ML estimates for materials that may not exist.

| crystal | space group | system | functional | remark | result |
|---|---|---|---|---|---|
| Hf5Ga3Cu2Bi6Pd4O30 | #146 | T/K = 300 | ML-r2SCAN+U | - | lattice thermal conductivity in 100 nm grains 1.57 W/(m K) |
| HfNb2V | #123 | - | ML-r2SCAN | - | interband ε2 (2 eV) 20.7 |
| orthorhombic Cu2GeTe3(101)/orthorhombic BaTiO3(010), fit 3 | - | - | ML-r2SCAN+rVV10 with HSE06 band edges | this method failed a lab check | hole barrier 3.15 eV |
| Sr2TaVO6 | #87 | - | ML-r2SCAN+U and HSE06 | - | strongest infrared line's intensity 3752 km/mol |
| La6Zn2InGa4Ag4 | #166 | - | ML-r2SCAN | - | longitudinal sound speed 3.66 km/s |
| Co5Cu2 | #166 | - | ML-r2SCAN | - | universal anisotropy index 2.18 |
| ScGa3O6 | #12 | - | ML-r2SCAN shifted to the HSE06 gap | - | Abbe number 42.0 |
| CuCd2AlTe4 | #121 | neutral Cu monovacancy | ML-r2SCAN | - | change of the net moment by a vacancy 0.000 μB |
| NdCd4Co5Pt | R-3m | - | ML-r2SCAN | - | reflectance (633 nm) 58.1 % |
| HfNi5 | F-43m | - | ML-r2SCAN | - | states at Fermi level 0.74 per eV per atom |
| ZrGaPPbS7 | #8 | - | ML-r2SCAN | - | elastic constant (C12) 19 GPa |
| Sc4VO | #15 | - | ML-r2SCAN | - | log moment slope with log volume 1.11 |